Predictions of a model fitted to DFT

1. CuZr4S8 in F-43m: ML-r2SCAN+rVV10 plasma frequency 2.4 eV
2. Cmcm TiSi2(001) on Fm-3m BaSe(100): ML-r2SCAN+rVV10 with HSE06 band edges (remark: this method failed a lab check) electron barrier 0.9 eV